## ReO3 on InAs(001)
ML-r²SCAN with HSE06 band edges results
remark: this method failed a lab check
electron Schottky barrier: -0.18 eV

## glassy Te25As23Ga23S15Ge14
ML-r²SCAN+D3 results
remark: a learned potential made the glass
estimated electronic gap not counting tail states: 1.40 eV

## Ti2PdS3 (P21/m, No. 11)
ML-r²SCAN+rVV10 results
modulus of rigidity (G): 33.9 GPa

## monolayer TiS3 on ZrC(100)
ML-r²SCAN+rVV10 with HSE06 band edges results
remark: this method failed a lab check
electron Schottky barrier: 0.17 eV

## ScRh3 on Ga2AsSb(001)
ML-r²SCAN with HSE06 band edges results
remark: this method failed a lab check
electron Schottky barrier: 0.06 eV

## C14H12BaN2O6 (C2/c, No. 15)
ML-HSE06 results
estimated energy band gap: 4.11 eV

## CsSe2 (C2/m, No. 12)
ML-r²SCAN+rVV10 results
effective hole mass: 1.30 m₀

## a-SiO2/a-HfO2 heterostructure with a ternary oxide interlayer of 50 cation% Ta and 50 cation% Sn at a cation sheet density of 3.6×10¹⁴ cm⁻²
ML-r2SCAN results
remark: a learned potential made the glass; this method failed a lab check; the HfO2 is largely crystalline
change in threshold voltage: -0.164 V